Crystal  Symmetry  Method  low-frequency dielectric constant
monoclinic Fe2Nb2O7  C2/c  ML-r2SCAN+U and HSE06  13.1
triclinic MgMo4S12  P1  ML-r2SCAN+U and HSE06  8.8
tetragonal K2MgMnF6  P4/mmm  ML-r2SCAN+U and HSE06  8.8
rhombohedral CsNpF6  R-3  ML-r2SCAN+U and HSE06  5.95
CsRb3Cr4O14  C2/c  ML-r2SCAN  6.12
monoclinic Ba2SrMgSe4  P2/m  ML-r2SCAN and r2SCAN+rVV10  17.3
orthorhombic C12H14VN4Ba5  I212121  ML-r2SCAN+rVV10 and HSE06  8.3
hexagonal SrIn2P2  P63/mmc  ML-r2SCAN  16.1
orthorhombic barium metaniobate  C2221  ML-r2SCAN  48.7
tetragonal Ba3CdO4  I4/mmm  ML-r2SCAN  47.4
rhombohedral BaAuO2  R-3m  ML-r2SCAN+U  10.6
tetragonal Cd2AuAlS4  I-42m  ML-r2SCAN and r2SCAN+rVV10  11.1
HfVSi2SbO10  P-1  ML-r2SCAN  11.7
triclinic SrAgP3O9  P-1  ML-PBE0  7.0
triclinic H5Mn2CrF12  P-1  ML-r2SCAN+U, with HSE06's ε∞  5.22
rhombohedral MnPb4(PO4)6  R-3  ML-r2SCAN+U and HSE06  11.2
BeGaAlGeN4  Pc  ML-HSE06  9.2
monoclinic C2H9MnNO7P2  Cc  ML-r2SCAN+U and HSE06  5.76
monoclinic NaBeInF4  P21/m  ML-r2SCAN+rVV10  12.8
monoclinic MgTe2S7  P21/c  ML-HSE06  9.7
triclinic NiAs2O6  P-1  ML-r2SCAN+U and HSE06  8.2
tetragonal LuPO4 (lutetium phosphate)  I41/amd  ML-r2SCAN, with HSE06's ε∞  8.4
CaTe2O6  C2/m  ML-r2SCAN+U and HSE06  14.9
double perovskite NaLaMgWO6  C2/m  ML-r2SCAN  23.9
triclinic C12H38B4N2O6  P-1  ML-r2SCAN  3.74
Sr2Ca2TcWO9  P3  ML-r2SCANh  21.6
triclinic Li2Te4MoAsOs  P-1  ML-r2SCAN  22.0
monoclinic Al6SnO11  C2/m  ML-r2SCAN  8.2
double perovskite Ca2InTaO6  -  ML-r2SCAN  24.2
monoclinic BaCaB2O5  P21/c  ML-r2SCAN  9.0
orthorhombic K2NaTiO4  Fddd  ML-r2SCAN+U and HSE06  7.8
hexagonal ScHBr2  P63/mmc  ML-r2SCAN and r2SCAN+rVV10  8.7